All results below come from a machine-learned surrogate that estimates what the named method would give; none is a calculation or measurement. Some random noise has been added.

The entry for Zr on Si's site next to interstitial Pd in HfSiO4 (I41/amd) records the surrogate HSE06 association energy (> 0 is attractive) for neutral defects as 1.4 eV.
Applied to the Be-Co pair (Be_Si–Co_i) in Si-I, surrogate HSE06 gives the binding energy Eb (neutral pair from neutral constituents, energy cost of separating the pair) as 2.23 eV.
Note that the surrogate r2SCAN interface segregation energy for an interface between Er and Si(111) containing the Zr_i defect (remark: an idealized interface) is -0.7 eV.
In surrogate r2SCAN, the segregation energy (best interface site versus semiconductor bulk, negative values favour pile-up) associated with substitutional Mg at the interface that Si(111) forms with PdGa (remark: an idealized interface) is -2.80 eV.
